{"compound": "GdVO4(110) [I4_1/amd]/Si(111) [Fd-3m] junction, fit 3", "method": "ML-r2SCAN+rVV10 with HSE06 band edges", "remark": "4f levels left out", "valence offset (film less substrate) [eV]": -3.54}
{"compound": "H2C3S5O", "space_group": "Pmn2_1", "method": "ML-r2SCAN+rVV10", "hole mass [m_e]": 2.80}
{"compound": "GaAl3P4", "space_group": "Pmn2_1", "method": "ML-r²SCAN", "mean lattice thermal conductivity with one isotope of each element at 300 K by the Boltzmann equation in r2SCAN [W/(m K)]": 46}
{"compound": "La6PtS5", "space_group": "C2/m", "method": "ML-GGA-PBEsol", "resistivity at 300 K [μΩ cm]": 70}
{"compound": "Ni2PtCu(001)", "space_group": "I4/mmm", "method": "an ML model of the study of adsorption in HSE06 (starting from r2SCAN's structures)", "adsorption energy of CH3 by HSE06 [eV]": 0.50}
{"compound": "β-Al1.5Ga0.5O3/β-Al1.25In0.25Ga0.5O3 on β-Ga2O3(−201)", "method": "an ML model of a dielectric-dependent hybrid + SOC", "remark": "this method failed a lab check", "electron barrier from the first layer into the second [eV]": -0.42}
{"compound": "YSi(001) [Cmcm] on top of NdCd(110) [Pm-3m]", "method": "ML-r2SCAN+rVV10", "remark": "this method failed a lab check", "work of separation [J/m²]": 1.84}
{"compound": "amorphous Zn54Si35W11 oxide", "method": "ML-r2SCAN with HSE06's shift", "remark": "a learned potential made the glass; this method failed a lab check", "predicted Tauc gap [eV]": 4.30}
{"compound": "film of LaNi2(110) [Fd-3m] on MgTiO3(0001) [R-3]", "method": "ML-r2SCAN+rVV10 with HSE06 band edges", "remark": "this method failed a lab check", "electron barrier [eV]": 0.57}
{"compound": "Ti2RuRh(331)", "space_group": "Fm-3m", "method": "ML-r²SCAN", "work function [eV]": 4.06}
{"compound": "Ge9Si", "space_group": "Cmcm", "system": "at 300 K", "method": "ML-r²SCAN", "isotopically pure lattice thermal conductivity [W/(m K)]": 40}
{"compound": "Ca2Pd5Au5", "space_group": "C2/m", "method": "ML-r²SCAN", "formation energy [eV per atom]": -0.48}
{"compound": "Pnnm CaBr2(110) on P-3m1 CaZn2P2(0001)", "method": "ML-r2SCAN+rVV10", "remark": "this method failed a lab check", "work of separation [J/m²]": 0.28}
{"compound": "monolayer GeS on Bi(0001)", "method": "ML-r2SCAN+rVV10 with HSE06 band edges", "remark": "this method failed a lab check", "electron barrier [eV]": 1.06}
{"compound": "GaNbZrAu", "space_group": "Im-3m", "method": "ML-r²SCAN", "plasma frequency [eV]": 4.87}
{"compound": "ZrGa2Al", "space_group": "Imm2", "method": "ML-r²SCAN", "shear modulus [GPa]": 78}